A fitted model's guesses (not simulated directly):

CrLi₂Ge₂SbF₁₂ (#143); ML-HSE06; predicted band gap: 4.47 eV
HgCd₃SeS₃ (#6); ML-HSE06; predicted band gap: 1.48 eV
BiSr₈Sb₃I₄ (#166); ML-HSE06; predicted band gap: 1.64 eV
GaRhF5 (Immm); ML-HSE06; predicted band gap: 2.85 eV
InLi₂BTe₄ (#82); an ML model of an optimally tuned hybrid with spin-orbit coupling; predicted band gap: 2.51 eV
Na2FeGeSe4 (Cm); ML-HSE06; predicted band gap: 2.08 eV
Lu₂Li₂Na₂HF₁₁ (#71); ML-HSE06; predicted band gap: 9.09 eV
Co₂CuSe₃ (#10); ML-HSE06; predicted band gap: 0.00 eV
Au₄Ni₄Al₈Ta (#42); ML-HSE06; predicted band gap: 0.00 eV
BiCs (#19); ML-DD-r²SCANH; predicted band gap: 1.02 eV
GeNbSe₆ (#12); ML-HSE06; predicted band gap: 0.00 eV
Ge₃CCl₈ (#2); ML-HSE06; predicted band gap: 4.63 eV
K4MgCdS4 (P63/m); ML-DD-RSH-CAM with spin-orbit coupling; predicted band gap: 4.66 eV
C₁₅H₁₁ClO₂ (#2); ML-HSE06; predicted band gap: 3.46 eV
W₂Y₃SbO₁₂ (#7); ML-HSE06; predicted band gap: 2.92 eV
YBa₄S₃Se₁₂ (#8); ML-HSE06; predicted band gap: 0.03 eV